Estimates, from a fitted model

For each compound: ML-estimated band gap [eV]; ML-estimated volume per atom [Å³]; ML-estimated bulk modulus [GPa]
In₄Fe₅Se₄S₇ (space group Imm2, #44) 1.21 22 46
Bi₁.₈₅Sb₀.₁₅YO₄Cl 2.38 16.5 76
Sn₂CN₄ 2.55 13.8 90
PdC₄O₂I₂ 2.42 23 11
Hf₀.₆Ti₀.₄O₂ 3.57 11.3 170
Cs2Sn(TiSe3)2 0.83 31 22
LaBeAgP₂ 0.76 19.0 80
Cl8Cs6Mg (space group Fm-3m) 7.19 36 17
K2.7Li0.3Nb2CuSe12 1.31 27 22
Rb₀.₁₈ScCu₂.₈₂Se₃ 0.82 19.4 56
GaCa₂Se₄ 2.10 27 39
Gd0.25Nd0.75HSO5 6.63 11.6 77
Cr₀.₀₃Bi₀.₉₇Br₃ 2.25 34 12
NaBi₃(ClO₂)₂ 3.14 18.4 48
AlSb₀.₁P₀.₉ 2.02 21 90
K₆Ta₃.₆₁Nb₀.₃₉S₂₂ 2.01 25 18
ZnCoV₂O₇ 1.78 11.7 90
IPN2 3.16 21 22
Cu₃Te₄P 0.74 25 57
Ge₀.₉₆Si₀.₀₄ (space group Fd-3m, #227) 0.77 23 74
GaH3O3 5.75 8.0 61
BaCu₂AsS₄ 2.24 22 52
Sr₂ErTaO₆ 4.60 14.0 150
Pd₀.₉₂Ni₀.₀₈S 0.73 17.0 120